Estimates for ideal, clean interfaces

P213 PdGa(100) on Fm-3m ZrO2(110)
functional: ML-r2SCAN+rVV10
remark: this method failed a lab check: work of separation
work of separation: 1.17 J/m²

P6/mmm BaAg5(11-21) on P2/c MgWO4(010)
functional: ML-r2SCAN+rVV10
remark: this method failed a lab check: work of separation
work of separation: 0.61 J/m²